{"formula": "In₀.₅Ga₀.₅As₀.₀₆₂₅Sb₀.₉₃₇₅/In₀.₆₂₅Al₀.₂₅Ga₀.₁₂₅Sb heterojunction, (001) orientation, at the in-plane lattice constant of In₀.₃₁₂₅Ga₀.₆₈₇₅Sb", "xc": "ML-HSE06 + SOC", "predicted first layer's gap [eV]": 0.227}